Machine-learning estimates, not calculations

We ran ML-predicted r2SCAN+rVV10 on P4/mmm FeNi(101) on Fm-3m Co(110) and found that its work of separation is 4.51 J m⁻².

We ran ML-predicted r2SCAN+rVV10 on the tetragonal TiSb2(101)/tetragonal BiOI(001) interface (remark: this method failed a lab check: work of separation) and found that its work of separation is 0.31 J m⁻².